Machine-learning estimates, not calculations

When the Ru (0001) [P6₃/mmc]/Mn₅Ge₃ (101̄0) [P6₃/mcm] interface is calculated with surrogate r2SCAN+rVV10, the work of separation is 3.87 J/m2.